A fitted model's guesses for possibly hypothetical materials.

Formula & Space group & Case & Theory & Remark & Result \\
\hline
FeAs$_{2}$ (101) deposited on ScTaO$_{4}$ (010) & - & - & ML-r2SCAN+rVV10 & this method failed a lab check & work per unit area to separate the interface into two free surfaces 0.81 J/m² \\
Y$_{2}$Sc$_{3}$Zn$_{8}$Co$_{6}$ & P$\bar{1}$ & (1 0 0) slab & ML-r²SCAN & - & γ$_{surf}$ 1.48 J/m² \\
Al$_{2}$Cu$_{3}$SbO$_{8}$ & P6$_{3}$/mcm & - & ML-r2SCAN+rVV10 & - & formation energy from the elements -1.80 eV per atom \\
amorphous Al$_{16.9}$Si$_{13.2}$Hf$_{11.1}$O$_{28.8}$N$_{30}$ & - & - & ML-r2SCAN+rVV10 & a learned potential made the glass & ρ 5.24 g/cm3 \\
Mg2InO3F & P4/nmm & F vacancy & ML-HSE & further charges may be stable & E(0/-1) - E$_{VBM}$ 3.60 eV \\
Ni$_{5}$Au$_{6}$ & Immm & - & ML-r²SCAN & - & formation energy from the elements 0.12 eV per atom \\
Sb$_{2}$Se$_{2}$S & C2/m & point defect $\mathrm{Se_{Sb}}$ & ML-HSE & further charges may be stable & E(+1/0) - E$_{VBM}$ 0.48 eV \\
Nb$_{2}$AlC/Cd$_{2}$SeTe (110) metal-semiconductor junction & - & - & ML-r²SCAN & - & interface energy 0.40 J/m² \\
LaRu$_{2}$Al$_{2}$B & P4/mmm & aluminum–boron anti-site defect pair, charge: 0 & ML-r²SCAN & - & E$_{f}$ (close antisite pair) 2.73 eV \\
amorphous La-Te-Hf-O (cation ratio La:Te:Hf = 47:45:8) & - & - & ML-r2SCAN+rVV10 & a learned potential made the glass & ρ 5.98 g/cm3 \\
SrLaIr$_{2}$Ge$_{4}$ & Amm2 & - & ML-r²SCAN & - & formation energy from the elements -0.75 eV per atom \\
Sb & R$\bar{3}$m & dilute-limit P incorporation & ML-r2SCAN+rVV10 & - & dissolution energy from the elemental solute 0.44 eV \\
Sc$_{0.9}$Ta$_{0.1}$O$_{1.37}$N$_{0.15}$/1L MoS$_{2}$ interface & - & - & ML-r2SCAN with hybrid band edges & a learned potential made the glass; this method failed a lab check & conduction-edge offset (Sc$_{0.9}$Ta$_{0.1}$O$_{1.37}$N$_{0.15}$ minus MoS$_{2}$) 2.47 eV \\
monolayer InSe on Ru(11-20) & - & - & ML-r2SCAN+rVV10 with HSE06 band edges & this method failed a lab check & φ$_{Bn}$ 1.03 eV \\
ZnTlSbSe & R3m & point defect $\mathrm{Sb_{Se}}$ & ML-r2SCAN+rVV10 with HSE06 band edges & further charges may be stable & E(0/-1) - E$_{VBM}$ 0.00 eV \\
amorphous nickel-germanium-boron (51 at.% Ni, 16 at.% Ge and 33 at.% B) & - & - & ML-r²SCAN & a learned potential made the glass & ρ 7.38 g/cm3 \\
amorphous SiB$_{0.224}$C$_{0.429}$N$_{0.388}$ (2.341 g/cm3) & - & - & ML-r²SCAN & a learned potential made the glass & low-frequency dielectric constant 12.7 \\
amorphous germanium-selenium-sulfur (44 at.% Ge, 7 at.% Se and 49 at.% S) & - & - & ML-HSE & a learned potential made the glass & estimated E$_{g}$ (without band tails) 2.31 eV \\
AgMg (110)/quartz-structured SiO$_{2}$ (0001) stack & - & - & ML-r2SCAN+rVV10 & this method failed a lab check & reversible work per unit area to separate the interface into two free surfaces 0.22 J/m² \\
amorphous Ge/Ga-doped ZnO (13 cation % Ge and 4 cation % Ga) & - & - & ML-r2SCAN+rVV10 & a learned potential made the glass & Young's modulus 87 GPa \\
LaScO3/La0.5Bi0.5Lu0.5Y0.5O3 on SrHf0.5Ti0.5O3(001) & - & - & an ML model of a dielectric-dependent hybrid+SOC & this method failed a lab check & CBM of La$_{0.5}$Bi$_{0.5}$Lu$_{0.5}$Y$_{0.5}$O$_{3}$ relative to LaScO$_{3}$ -1.34 eV \\
WRu$_{2}$Pt$_{4}$ & C2/m & (1 0 0) slab & ML-RPBE & - & DFT-RPBE adsorption energy E$_{ads}$ of N 0.23 eV \\
RaYH$_{5}$ & P4$_{2}$/m & (1 0 0) slab & ML-r²SCAN & - & γ$_{surf}$ 0.48 J/m² \\
Bi$_{12}$GeO$_{20}$ (100) covered by PdCu$_{3}$ (100) & - & - & ML-r2SCAN+rVV10 with HSE06 band edges & this method failed a lab check & φ$_{Bn}$ 0.98 eV \\
SrSnO$_{3}$/LaScO$_{3}$ heterojunction on La$_{0.5}$Bi$_{0.5}$In$_{0.5}$Y$_{0.5}$O$_{3}$(001) & - & - & an ML model of a dielectric-dependent hybrid+SOC & this method failed a lab check & VBM of SrSnO$_{3}$ relative to LaScO$_{3}$ -0.56 eV \\
NaP3O8 & P-3 & (0001) surface & ML-r²SCAN & - & IP 6.78 eV \\
Sr4N2O & I4/mmm & interstitial N & ML-r2SCAN+rVV10 with HSE06 band edges & further charges may be stable & E(0/-1) - E$_{VBM}$ 1.28 eV \\
RbRh$_{2}$S$_{2}$ & I4/mmm & (1 0 3) slab & ML-r²SCAN & - & γ$_{surf}$ 0.53 J/m² \\
Mg$_{2}$InNbO$_{6}$ & R3 & - & ML-r²SCAN & without LO-TO splitting & maximum zone-center phonon frequency (no LO-TO splitting) 756 cm-1 \\
Ba$_{4}$CaCdSi$_{4}$As$_{8}$ & R$\bar{3}$ & - & ML-r2SCAN and r2SCAN+rVV10 & - & high-frequency dielectric constant 9.2 \\
KF (100) deposited on Ca$_{2}$ZnN$_{2}$ (001), coincidence cell 2 & - & - & ML-r2SCAN+rVV10 with HSE06 band edges & - & VBM of KF relative to Ca$_{2}$ZnN$_{2}$ -6.23 eV \\
crystalline MoNb in contact with HfO$_{2}$, with 7 O/nm² at the interface & - & - & ML-r²SCAN & a learned potential made the glass & work per unit area to separate the interface without relaxation 2.72 J/m² \\